Si2Te2I (P-1) was studied in ML-r2SCAN+rVV10, where its electron effective mass equals 0.59 electron masses.

C4H6NiO6 (P21/c) was studied in ML-r2SCAN+U+rVV10, where its electron effective mass equals 12.2 electron masses.

CsMn(NO2)3 (R3) was studied in ML-r²SCAN, where its electron effective mass equals 10.4 electron masses.

C13H8BF3Se4O3S2 (P-1) was studied in ML-r2SCAN+rVV10, where its electron effective mass equals 3.1 electron masses.

PdS (P42/mmc) was studied in ML-r²SCAN, where its electron effective mass equals 0.48 electron masses.

Within ML-HSE06 with spin-orbit coupling where it matters, over all directions, Zn2SeO5 (C2/c) is found to have an electron effective mass of 0.33 electron masses.

Within ML-r2SCAN+U, K7Fe3O8 (P1) is found to have an electron effective mass of 0.65 electron masses.

K6MgSiO6 (Pnma) was studied in ML-r²SCAN, where its electron effective mass equals 0.49 electron masses.

Cs2KTiBr6 (Immm) was studied in ML-r2SCAN+U, where its electron effective mass equals 4.9 electron masses.

Within ML-r²SCAN, W2Si3O12 (P321) is found to have an electron effective mass of 3.6 electron masses.

Within ML-r²SCAN, NdZnSb5O10 (P321) is found to have an electron effective mass of 1.20 electron masses.

Within ML-r²SCAN, TbYb2V3As6O27 (C2/c) is found to have an electron effective mass of 46 electron masses.